# Predictions of a model fitted to DFT for real and hypothetical materials (not simulated directly)

According to ML-DFT (r2SCAN), a (100) slab of Mg2Ge5N8 (P-42m) has a specific surface energy of 1.99 J/m2.